ML-HSE06 with spin–orbit coupling predicts that the InAs1−xSbx (x = 0.25)–ZnxMg1−xSe (x = 0.4375) heterointerface, pseudomorphic on InP(001) has an estimated band gap of Zn0.4375Mg0.5625Se of 2.8 eV.

ML-HSE06 with spin–orbit coupling gives the AlAs1−xSbx (x = 0.1875)–AlxGa1−xAs (x = 0.625) heterointerface, pseudomorphic on GaAs(110) an estimated band gap of Al0.625Ga0.375As of 2.0 eV.

ML-HSE06 with spin–orbit coupling gives the Al0.875Ga0.125As0.625P0.375–AlxGa1−xAs (x = 0.8125) heterointerface, pseudomorphic on GaAs(110) an estimated band gap of Al0.8125Ga0.1875As of 2.0 eV.

ML-HSE06 with spin–orbit coupling gives the GaSb–Cd0.25Mg0.75S0.1875Te0.8125 heterointerface, pseudomorphic on Zn0.625Cd0.375Te(001) an estimated band gap of Cd0.25Mg0.75S0.1875Te0.8125 of 2.3 eV.

ML-HSE06 with spin–orbit coupling gives the AlxGa1−xAs (x = 0.125)–Al0.6875Ga0.3125As0.4375P0.5625 heterointerface, pseudomorphic on GaAs(001) an estimated band gap of Al0.6875Ga0.3125As0.4375P0.5625 of 1.9 eV.

ML-HSE06 with spin–orbit coupling predicts that the AlP1−xSbx (x = 0.8125)–AlAs1−xSbx (x = 0.9375) heterointerface, pseudomorphic on InSb(110) has an estimated band gap of AlAs0.0625Sb0.9375 of 0.7 eV.

ML-HSE06 with spin–orbit coupling gives the GaP–AlxGa1−xAs (x = 0.25) heterointerface, pseudomorphic on GaAs(001) an estimated band gap of Al0.25Ga0.75As of 1.6 eV.

ML-HSE06 with spin–orbit coupling gives the InxAl1−xP (x = 0.8125)–Al0.125Ga0.875As0.9375Sb0.0625 heterointerface, pseudomorphic on GaAs(001) an estimated band gap of Al0.125Ga0.875As0.9375Sb0.0625 of 1.3 eV.

ML-HSE06 with spin–orbit coupling gives the InxGa1−xSb (x = 0.25)–GaSb heterointerface, pseudomorphic on Zn0.5Cd0.5Te(110) an estimated band gap of GaSb of 0.30 eV.

ML-HSE06 with spin–orbit coupling predicts that the AlxGa1−xP (x = 0.5)–AlxGa1−xAs (x = 0.5) heterointerface, pseudomorphic on GaP(110) has an estimated band gap of Al0.5Ga0.5As of 1.3 eV.

ML-HSE06 with spin–orbit coupling predicts that the Si1−xGex (x = 0.96875)–AlAs1−xPx (x = 0.6875) heterointerface, pseudomorphic on Si0.34375Ge0.65625(001) has an estimated band gap of AlAs0.3125P0.6875 of 1.9 eV.

ML-HSE06 with spin–orbit coupling predicts that the Al0.8125Ga0.1875As0.8125P0.1875–MgSe heterointerface, pseudomorphic on GaAs(110) has an estimated band gap of MgSe of 3.3 eV.